Q: What does ML-r2SCAN give for a (001)-oriented Cr1 Ga2 Ti1 surface in Pnma, orthorhombic?
A: The adsorption energy E_ads of F at the r2SCAN level is -1.55 eV.

Task: estimate the ML-r²SCAN on a learned potential's paths result for Pd migration by the vacancy mechanism in Pd4CaSb in C2/m (path: the easiest).
Answer: migration barrier E_m 0.61 eV

Task: estimate the ML-r2SCAN result for Mn4B3N in P-6m2.
Answer: K_0 256 GPa

Q: What does ML-HSE06 + spin-orbit coupling give for Ge/GaP0.5Sb0.5 on Si0.25Ge0.75(001) (remark: this method failed a lab check)?
A: The valence band discontinuity ΔE_v (positive if higher in the first layer) is 0.19 eV.

Task: estimate the ML-HSE06 result for F7 Tc1 in P-1, triclinic.
Answer: predicted electronic band gap 3.06 eV

Q: What does ML-r2SCAN give for F2 H1 K1 in R-3m, rhombohedral?
A: The m_e* is 0.58 m_0.

Q: What does ML-r2SCAN give for SiO2/HfO2 (amorphous, oxide dipole layer with Sn/U = 75/25) (remark: a learned potential made the glass; this method failed a lab check; the HfO2 is largely crystalline)?
A: The Vth change is -0.071 V.

Task: estimate the ML-r2SCAN result for a single ruthenium impurity atom in Mn in I-43m, cubic.
Answer: solution energy relative to the elemental solute -0.70 eV

Q: What does ML-r2SCAN give for Co1 Ga7 O28 Si8 in P1, triclinic?
A: The heat of formation is -2.50 eV atom⁻¹.

Task: estimate the ML-r2SCAN result for a (001)-oriented Ga1 H2 Tb1 surface in Cmcm, orthorhombic.
Answer: work function φ 3.59 eV

Task: estimate the ML model of a dielectric-dependent hybrid + spin-orbit coupling result for the Ba0.5Sr0.5Zr0.25Sn0.75O3/PbSnO3 interface on a (001) PbSnO3 substrate (remark: this method failed a lab check).
Answer: valence band discontinuity ΔE_v (positive if higher in the first layer) -1.12 eV

Task: estimate the ML-HSE06 result for La at the Sr position (La_Sr) in Ac1 F5 Sr1 in P21/c, monoclinic (remark: further charges may be stable).
Answer: ε(+/0) − E_v 8.26 eV